Output of a DFT surrogate for possibly hypothetical materials (not simulated directly)

ML-r2SCAN with HSE06's shift predicts that amorphous La51Fe29Bi20 oxide (remark: a learned potential made the glass; this method failed a lab check) has an estimated optical band gap Eg from the Tauc plot of 3.64 eV.